These calculated values have been blurred a little, so none is exact

Q: What does approximate hybrid DFT (HSE06) give for Al(Si)-Ti(Si) in 4H-SiC (remark: a level of Al_Si(0) may be missing)?
A: The association energy for neutral pair from neutral constituents (> 0 is attractive) is 0.58 eV.

Q: What does approximate hybrid DFT (HSE06) give for Ti diffusing interstitially in WSe2 (#194) (bulk 2H, q=+1, unpaired electrons: 3)?
A: The migration energy in the (0 0 1) plane is 0.93 eV.